Estimated by a model fitted to DFT

{"formula": "β-Si3N4", "sg": "P63/m", "case": "interstitial Na next to interstitial O", "xc": "ML-estimated hybrid DFT (HSE06)", "association energy (positive means attraction) for (Na_i–O_i)⁻¹ from Na_i⁺¹ + O_i⁻² [eV]": 2.04}
{"formula": "3C-silicon carbide", "sg": "F-43m, cubic", "case": "Be_C-N_C associate", "xc": "ML-estimated hybrid DFT (HSE06)", "association energy (positive means attraction) for Fermi level at the valence band maximum [eV]": -0.02}
{"formula": "gallium(III) arsenide", "case": "pair made of a B dopant on a Ga site and a vanadium interstitial", "xc": "ML-estimated hybrid DFT (HSE06)", "association energy (positive means attraction) for (B_Ga–vanadium_i)⁰ from B_Ga⁰ + vanadium_i⁰ [eV]": 0.26}
{"formula": "HfO2", "sg": "Pca21", "case": "Nb on Hf's site next to Zr on Hf's site", "xc": "estimated hybrid DFT (HSE06)", "association energy (positive means attraction) for (Nb_Hf–Zr_Hf)⁰ from Nb_Hf⁰ + Zr_Hf⁰ [eV]": 0.03}
{"formula": "cubic diamond (carbon)", "case": "As_C-Ni_i associate", "xc": "ML-predicted hybrid DFT (HSE06)", "association energy (positive means attraction) for (As_C–Ni_i)⁻¹ from As_C⁰ + Ni_i⁻¹ [eV]": 2.64}
{"formula": "cubic yttrium(III) oxide", "sg": "Ia-3, cubic", "case": "Ge_Y-Fe_i associate", "xc": "ML-predicted hybrid DFT (HSE06)", "association energy (positive means attraction) for (Ge_Y–Fe_i)⁺⁴ from Ge_Y⁺¹ + Fe_i⁺³ [eV]": -0.04}
{"formula": "sinoite (disilicon dinitride oxide)", "case": "F_O-La_Si associate", "xc": "ML-hybrid DFT (HSE06)", "association energy (positive means attraction) for (F_O–La_Si)⁰ from F_O⁺¹ + La_Si⁻¹ [eV]": 2.22}
{"formula": "cubic boron arsenide", "case": "Sr_B-N_i associate", "xc": "ML-hybrid DFT (HSE06)", "association energy (positive means attraction) for (Sr_B–N_i)⁻² from Sr_B⁻¹ + N_i⁻¹ [eV]": -0.26}